Estimated by a model fitted to DFT

ML-HSE predicts that vanadium substituting for Si complexed with K in an interstitial position in 4H-carborundum has a complex binding energy (isolated defects minus complex) for vanadium(Si)^0 + K(i)^+ → (vanadium(Si)–K(i))^+ of 0.45 eV.
estimated HSE predicts that a vacancy on the Al sublattice complexed with Ni in an interstitial position in aluminium nitride has a complex binding energy (isolated defects minus complex) for V(Al)^0 + Ni(i)^+ → (V(Al)–Ni(i))^+ of 3.1 eV.